Q: What does ML-HSE06 + SOC give for the indium phosphide/In₀.₃₁₂₅Ga₀.₆₈₇₅As heterojunction grown on GaAs(110) (remark: this method failed a lab check)?
A: The conduction band discontinuity ΔE_c (positive if higher in In₀.₃₁₂₅Ga₀.₆₈₇₅As) is -0.11 eV.

Task: estimate the ML-r2SCAN+rVV10 result for boron arsenide (110) deposited on RbYS₂(0001), lattice match 2 (remark: this method failed a lab check).
Answer: work of separation W_sep 0.30 J/m^2

Task: estimate the ML-r2SCAN meta-GGA result for the titanium/Ga₂AsSb(110) interface.
Answer: interface energy E_int -0.78 J/m^2

Q: What does an ML model of a dielectric-dependent hybrid + SOC give for SrZr0.25Sn0.75O3/KTaO3 on BiAlO3(001) (remark: this method failed a lab check)?
A: The valence band discontinuity ΔE_v (positive if higher in SrZr₀.₂₅Sn₀.₇₅O₃) is -0.25 eV.

Task: estimate the ML-HSE06 + SOC result for In0.25Ga0.75As0.625Sb0.375/InAs0.875P0.125 on InP(001) (remark: this method failed a lab check).
Answer: conduction band discontinuity ΔE_c (positive if higher in InAs₀.₈₇₅P₀.₁₂₅) -0.37 eV

Q: What does ML-r2SCAN meta-GGA give for Sc/Zr site exchange in scandium zirconate (Sc₄Zr₃O₁₂) (R3) (charge: 0)?
A: The antisite pair formation energy (nearby sites) is 0.30 eV.

Task: estimate the ML-r2SCAN meta-GGA result for Ca₃Ni₃Pd₇ (Amm2).
Answer: predicted energy band gap 0.00 eV

Q: What does ML-r2SCAN+rVV10 give for RaBr2 (P63/mmc)?
A: The incompressibility is 22.9 GPa.